ML-r2SCAN and r2SCAN+rVV10 predicts that SrCaP6 (P222) has an electronic part of the relative permittivity (εel) of 8.7. ML-r2SCAN meta-GGA gives orthorhombic LaNbO4 (lanthanum niobate) (Cmc2_1) an electronic part of the relative permittivity (εel) of 4.97.